Properties predicted by machine learning for possibly hypothetical materials (not calculations)

Calculations on a V<sub>Cu</sub><sup>0</sup> center in hexagonal NaCuSe (No. 194) (Cu-rich) with ML-r2SCAN+rVV10 yield a defect formation energy of -0.45 eV.